Estimates for ideal, clean interfaces

{"compound": "film of Pbcn dimolybdenum carbide (101) on P6/mmm magnesium diboride (10-10)", "method": "ML-r²SCAN+rVV10", "work of separation [J m⁻²]": 5.95}
{"compound": "I4/m Hf5Te4(110) on R-3 CaPdF6(01-12)", "method": "ML-r²SCAN+rVV10", "remark": "this method failed a lab check: work of separation", "work of separation [J m⁻²]": 3.02}
{"compound": "film of P63/mmc Zr2InN(0001) on P4/nmm lead chlorofluoride (001)", "method": "ML-r²SCAN+rVV10", "remark": "this method failed a lab check: work of separation", "work of separation [J m⁻²]": 1.57}
{"compound": "film of Fd-3m magnesium indium sulfide (100) on Fm-3m magnesium selenide (100)", "method": "ML-r²SCAN+rVV10", "work of separation [J m⁻²]": 0.41}
{"compound": "P63/mmc MoSe2(0001) on Fm-3m NaCl(110)", "method": "ML-r²SCAN+rVV10", "work of separation [J m⁻²]": 0.24}
{"compound": "film of P4/mbm Mo3B2(110) on P63/mmc molybdenum disulfide (0001)", "method": "ML-r²SCAN+rVV10", "remark": "this method failed a lab check: work of separation", "work of separation [J m⁻²]": 1.67}
{"compound": "film of I41/a calcium molybdate (001) on Fm-3m potassium iodide (100)", "method": "ML-r²SCAN+rVV10", "work of separation [J m⁻²]": 0.4}
{"compound": "film of yttrium(0001) on potassium magnesium fluoride (110) (cubic perovskite type)", "method": "ML-r²SCAN+rVV10", "remark": "this method failed a lab check: a work of adhesion's change between two substrates", "work of separation [J m⁻²]": 0.9}
{"compound": "film of R-3m sodium bifluoride (01-12) on P3221 silica(10-11)", "method": "ML-r²SCAN+rVV10", "work of separation [J m⁻²]": 1.51}
{"compound": "film of P212121 KAs(001) on Fm-3m sodium bromide (100)", "method": "ML-r²SCAN+rVV10", "work of separation [J m⁻²]": 0.28}
{"compound": "film of R-3 In6WO12(0001) on Pnma SrCaGe(001)", "method": "ML-r²SCAN+rVV10", "work of separation [J m⁻²]": 1.51}
{"compound": "film of P-3m1 dititanium oxide (01-11) on P21/c tricalcium tungstate (001)", "method": "ML-r²SCAN+rVV10", "remark": "this method failed a lab check: work of separation", "work of separation [J m⁻²]": 2.42}
{"compound": "film of R-3m PtCoO2(0001) on Pnma yttrium orthoaluminate (100)", "method": "ML-r²SCAN+rVV10", "remark": "this method failed a lab check: work of separation", "work of separation [J m⁻²]": 2.7}
{"compound": "Sr(001) on SnO2(101) (rutile structure)", "method": "ML-r²SCAN+rVV10", "remark": "this method failed a lab check: a work of adhesion's change between two substrates", "work of separation [J m⁻²]": 2.96}
{"compound": "film of P63/mmc carbon(0001) on Pm-3n tungsten(111)", "method": "ML-r²SCAN+rVV10", "work of separation [J m⁻²]": 1.08}
{"compound": "film of Fm-3m iridium(100) on P4/nmm lanthanum oxybromide (001)", "method": "ML-r²SCAN+rVV10", "remark": "this method failed a lab check: work of separation", "work of separation [J m⁻²]": 0.49}
{"compound": "film of Pm-3n niobium-germanium(111) on I4/mcm dinickel boride (110)", "method": "ML-r²SCAN+rVV10", "work of separation [J m⁻²]": 5.28}
{"compound": "R-3m CuGaO2(01-12) on P3121 Te(10-10)", "method": "ML-r²SCAN+rVV10", "work of separation [J m⁻²]": 0.5}
{"compound": "C2/c Ta2O5(110) on P41212 SiO2(001)", "method": "ML-r²SCAN+rVV10", "work of separation [J m⁻²]": 2.04}
{"compound": "film of Pm-3m strontium manganite (110) on F-43m zinc sulfide (110)", "method": "ML-r²SCAN+rVV10", "work of separation [J m⁻²]": 1.02}
{"compound": "film of F-43m gallium nitride (100) on P63mc beryllium oxide (11-20)", "method": "ML-r²SCAN+rVV10", "work of separation [J m⁻²]": 2.76}
{"compound": "Fm-3m Ir2P(110) on Cmcm BaPd(010)", "method": "ML-r²SCAN+rVV10", "work of separation [J m⁻²]": 1.69}
{"compound": "film of Fd-3m YNi2(111) on Pm-3m YPt3(111)", "method": "ML-r²SCAN+rVV10", "work of separation [J m⁻²]": 3.41}
{"compound": "P-6m2 MoP(10-10) on Fm-3m LaSe(100)", "method": "ML-r²SCAN+rVV10", "work of separation [J m⁻²]": 2.28}
{"compound": "film of I4/mmm hafnium dihydride (112) on Pnma dicobalt silicide (100)", "method": "ML-r²SCAN+rVV10", "work of separation [J m⁻²]": 4.28}
{"compound": "Pnma PtSi(101) on P6422 TaSi2(0001)", "method": "ML-r²SCAN+rVV10", "work of separation [J m⁻²]": 3.28}
{"compound": "film of I4/mcm titanium diantimonide (112) on Fm-3m palladium(100)", "method": "ML-r²SCAN+rVV10", "work of separation [J m⁻²]": 3.4}
{"compound": "film of I-42d cadmium germanium arsenide (100) on I4/mmm barium orthostannate (001)", "method": "ML-r²SCAN+rVV10", "work of separation [J m⁻²]": 0.83}
{"compound": "film of I4/m Ti4O5(001) on Fm-3m lanthanum antimonide (100)", "method": "ML-r²SCAN+rVV10", "work of separation [J m⁻²]": 1.43}
{"compound": "P4/nmm CuMnAs(100) on R-3m RbSmSe2(0001)", "method": "ML-r²SCAN+rVV10", "remark": "this method failed a lab check: work of separation", "work of separation [J m⁻²]": 0.29}
{"compound": "film of I41/amd Zr9S2(001) on I41/amd molybdenum monoboride (001)", "method": "ML-r²SCAN+rVV10", "work of separation [J m⁻²]": 4.1}
{"compound": "film of Fm-3m nickel disilicide (111) on I4/mcm dihafnium silicide (101)", "method": "ML-r²SCAN+rVV10", "work of separation [J m⁻²]": 3.25}